Estimates, from a fitted model

# ML-estimated heat conductivity [W m⁻¹ K⁻¹]; ML-estimated volume per atom [Å³]
BaGaCu is 10.5 26.6
Ge₀.₃₈Sn₀.₆₂Se is 0.87 25.4
NaLa₆OsCl₁₂ is 0.79 29.7
Cd0.47Ba0.53F2 is 1.63 16.12
chromium hexafluoride (CrF₆) [Pnma, no. 62] is 1.52 13.49
Ni₂Se₃ is 9.4 17.06
CsNa₂I₃ [Pnma, no. 62] is 0.58 40.8
K4(ZrO5)3 is 2.41 14.87
Mo₃Se₄F is 3.07 19.47
Ag₁₂Sb₄S₁₃ is 0.322 22.1
MgGeAs2 is 8.4 24.3
Cd₄GeO₆ is 3.82 13.11
Al₀.₉₆Ga₀.₀₄Dy is 4.56 23.4
Ta₂CuSe₅ is 1.92 21.9
CS1.95Se0.05 is 4.08 26.0
As0.35P0.65 is 14.1 20.4